Rough figures, taken from calculations and perturbed at random

According to approximate r2SCAN meta-GGA, O-vacancy-assisted migration of O-site N in α-quartz GeO₂ in P3₁21 (charge state -1) (remark: At the highest saddle the closed shell isn't the lowest electronic state) has a migration barrier for 3D percolation of 3.24 eV.
At the approximate HSE06 hybrid DFT level, Zn-vacancy-assisted migration of Zn-site Ga in zincblende ZnTe in F-43m (charge state -1) shows a migration barrier for 3D percolation of 1.59 eV.
According to approximate HSE06 hybrid DFT, migration of the Pd interstitial in orthorhombic YF₃ in Pnma (charge state 0) has a migration barrier along [0 1 0] of 0.11 eV.